| compound | theory | energy per unit area to separate the interface into unrelaxed slabs [J/m2] |
|---|---|---|
| CoSi2(110) contact to monolayer antimonene | ML-r2SCAN+rVV10 | 1.36 |
| monolayer PtS2 on Al(110) | ML-r2SCAN+rVV10 | 1.01 |
| Ta2Se contact to monolayer Sb2Te3 | ML-r2SCAN+rVV10 | 0.31 |
| Re(0001) contact to monolayer ZrNCl | ML-r2SCAN+rVV10 | 0.45 |
| AuIn2(111) contact to monolayer MoS2 | ML-r2SCAN+rVV10 | 0.47 |
| Ru(11-20) contact to monolayer h-BN | ML-r2SCAN+rVV10 | 1.19 |
| Mg(10-10) contact to monolayer PtTe2 | ML-r2SCAN+rVV10 | 0.76 |
| monolayer α-In2Se3 (octahedral In down) on Sc(0001) | ML-r2SCAN+rVV10 | 6.59 |
| Ag(111) contact to monolayer h-BN | ML-r2SCAN+rVV10 | 0.41 |
| monolayer h-BN on Y(10-10) | ML-r2SCAN+rVV10 | 0.82 |
| PdTe2 contact to monolayer ZrS2 | ML-r2SCAN+rVV10 | 0.26 |
| monolayer WSSe (S side down) on HfTe2 | ML-r2SCAN+rVV10 | 0.26 |